Estimated by a model fitted to DFT

β-Ga2O3 (space group C2/m), interstitial Cr next to interstitial Cu; estimated HSE06 hybrid DFT; binding energy (positive if they attract) (Cr_i(+2) + Cu_i(+2) → Cr_i–Cu_i(+4)) -0.98 eV
BAs (space group F-43m), Be migration by the vacancy mechanism, zinc-blende, on B's site, paired with a vacancy of B, charge -4; ML-predicted r2SCAN meta-GGA; migration barrier 3.5 eV
InP, Mn diffusing interstitially, 1+ charge state; surrogate HSE06 hybrid DFT; migration barrier 0.67 eV
Si, N_Si-Na_Si; surrogate HSE06 hybrid DFT; binding energy (positive if they attract) (N_Si(0) + Na_Si(-1) → N_Si–Na_Si(-1)) 2.13 eV
ZnTe, Si_Zn-Cu_i; surrogate HSE06 hybrid DFT; binding energy (positive if they attract) (Si_Zn(+2) + Cu_i(+1) → Si_Zn–Cu_i(+3)) -0.53 eV
theta-Al2O3, N_O-F_i; ML-estimated HSE06 hybrid DFT; binding energy (positive if they attract) (N_O(+3) + F_i(+1) → N_O–F_i(+4)) 2.13 eV
sinoite (Si2N2O), Al_Si-P_N; surrogate HSE06 hybrid DFT; binding energy (positive if they attract) (between neutral defects) 1.32 eV
wurtzite BeO (space group P63mc), Hf on Be's site next to Sc on Be's site; ML-predicted HSE06 hybrid DFT (remark: shallow levels aren't counted); transition level below conduction band (-1/-2) 0.53 eV
HfO2 (space group Pca21), W on Hf's site next to interstitial vanadium (V, which isn't a vacancy); surrogate HSE06 hybrid DFT (remark: shallow levels aren't counted); transition level above valence band (+5/+4) 2.25 eV
InGaZnO4 (space group No. 10), Al_Ga-Ca_Zn, modeled as an ordered alloy; ML-HSE06 hybrid DFT (remark: shallow levels aren't counted); transition level above valence band (+1/0) 0.08 eV
β-Si3N4 (space group No. 176), Ga_N-K_i; ML-estimated HSE06 hybrid DFT; binding energy (positive if they attract) (Ga_N(-2) + K_i(-1) → Ga_N–K_i(-3)) 0.35 eV
zinc-blende GaP (space group F-43m), interstitial Cu next to interstitial P; ML-HSE06 hybrid DFT; binding energy (positive if they attract) (Cu_i(+1) + P_i(+1) → Cu_i–P_i(+2)) -0.01 eV
GaN, Hf_Ga-Va_N; ML-predicted HSE06 hybrid DFT; binding energy (positive if they attract) (Hf_Ga(+1) + v_N(0) → Hf_Ga–v_N(+1)) 0.38 eV
zinc-blende SiGe (space group F-43m), S on Ge's site next to interstitial Co, an ordered alloy; estimated HSE06 hybrid DFT; binding energy (positive if they attract) (S_Ge(0) + Co_i(+1) → S_Ge–Co_i(+1)) 0.75 eV
rutile SnO2 (space group No. 136), Se_O-F_i; ML-HSE06 hybrid DFT; binding energy (positive if they attract) (Se_O(+2) + F_i(-1) → Se_O–F_i(+1)) 1.62 eV
Y2O3 (space group No. 206), P diffusing interstitially, bixbyite, 3+ charge state; surrogate r2SCAN meta-GGA; migration barrier 1.85 eV